A: chromium antimonide (Cr5Sb3) has an ML-estimated formation enthalpy of -0.10 eV per atom.